formula & symmetry & theory & result \\
\hline
La2ZnGeMo4O15 & Cmm2 & ML-r2SCAN shifted to the HSE06 gap & threshold energy for direct absorption of 10 per micrometer 2.5 eV \\
(101)-oriented ordered Cd$_{0.5}$Zn$_{0.5}$S surface & I$\bar{4}$2d & ML-r2SCAN & predicted surface bandgap E$_g$ 1.6 eV \\
Cs$_3$Sr$_2$CaBr$_9$ & P$\bar{3}$m1 & ML-r2SCAN+rVV10 & m$_n$* parallel to the (001) plane 0.4 m0 \\
Ba$_2$MgGaSe$_4$ & P2$_1$/m & ML-r2SCAN & bulk modulus 40 GPa \\
MnBe$_6$C$_2$N$_2$ & P$\bar{6}$c2 & ML-r2SCAN & v$_t$ 6.6 km/s \\
Ba$_3$Fe$_4$Si$_2$ & C2/m & ML-r2SCAN & hyperbolic bandwidth 0.00 eV \\
Cu$_3$RuO$_5$ & Pca2$_1$ & ML-r2SCAN+U & density of states at the Fermi energy 0.16 per eV per atom \\
(011)-oriented K$_2$NaScBi$_2$ surface & Ibam & ML-r2SCAN+rVV10 & isotropic surface stress f (tensile positive) 0.1 N/m \\